Machine-learning estimates, not calculations

Q: What does surrogate r2SCAN+rVV10 give for P63/mmc PdTe(10-10) on Pnma SrNbO3(100)?
A: The work of separation is 1.6 J/m².